Learned estimates of DFT results for known or invented materials (not simulated directly)

Calculations on the interface of In0.5625Al0.4375As0.25P0.75 with In0.75Al0.25P on AlAs0.3125P0.6875(110) with ML-HSE06 + SOC (remark: this method failed a lab check) yield a CBO (In0.75Al0.25P − In0.5625Al0.4375As0.25P0.75) of 0.05 eV.
Calculations on the interface of GaAs0.0625Sb0.9375 with In0.4375Al0.5625P0.625Sb0.375 on GaSb(001) with ML-HSE06 + SOC (remark: this method failed a lab check) yield a CBO (In0.4375Al0.5625P0.625Sb0.375 − GaAs0.0625Sb0.9375) of 0.18 eV.
Calculations on the interface of In0.125Al0.875As0.3125P0.6875 with In0.4375Al0.4375Ga0.125P on InP(001) with ML-HSE06 + SOC (remark: this method failed a lab check) yield a CBO (In0.4375Al0.4375Ga0.125P − In0.125Al0.875As0.3125P0.6875) of 0.16 eV.
With ML-HSE06 + SOC, we obtain for the interface of Al0.75Ga0.25N with In0.125Al0.5Ga0.375N on ZnO(10−10) (remark: this method failed a lab check) a CBO (In0.125Al0.5Ga0.375N − Al0.75Ga0.25N) of -0.58 eV.
With ML-HSE06 + SOC, we obtain for the interface of Al0.6875Ga0.3125As with AlP0.625Sb0.375 on GaAs(110) (remark: this method failed a lab check) a CBO (AlP0.625Sb0.375 − Al0.6875Ga0.3125As) of -0.35 eV.
With ML-HSE06 + SOC, we obtain for the interface of MgS with AlP on GaAs(001) (remark: this method failed a lab check) a CBO (AlP − MgS) of -0.67 eV.
With ML-HSE06 + SOC, we obtain for the interface of AlSb with In0.25Al0.75As0.1875Sb0.8125 on InP0.5625Sb0.4375(001) (remark: this method failed a lab check) a CBO (In0.25Al0.75As0.1875Sb0.8125 − AlSb) of -0.04 eV.
With ML-HSE06 + SOC, we obtain for the interface of AlAs0.3125Sb0.6875 with In0.5Al0.5As0.5Sb0.5 on InAs(001) (remark: this method failed a lab check) a CBO (In0.5Al0.5As0.5Sb0.5 − AlAs0.3125Sb0.6875) of -0.28 eV.
Calculations on the interface of In0.5Ga0.5As0.5P0.5 with GaAs on InP(001) with ML-HSE06 + SOC (remark: this method failed a lab check) yield a CBO (GaAs − In0.5Ga0.5As0.5P0.5) of -0.03 eV.
Calculations on the interface of Ge0.90625Sn0.09375 with Al0.875Ga0.125As on GaAs(001) with ML-HSE06 + SOC (remark: this method failed a lab check) yield a CBO (Al0.875Ga0.125As − Ge0.90625Sn0.09375) of 0.13 eV.
With ML-HSE06 + SOC, we obtain for Ge0.9375Sn0.0625/In0.6875Ga0.3125As on InP(001) (remark: this method failed a lab check) a CBO (In0.6875Ga0.3125As − Ge0.9375Sn0.0625) of -0.17 eV.
With ML-HSE06 + SOC, we obtain for Si/In0.5Al0.5P on GaAs(110) (remark: this method failed a lab check) a CBO (In0.5Al0.5P − Si) of 0.47 eV.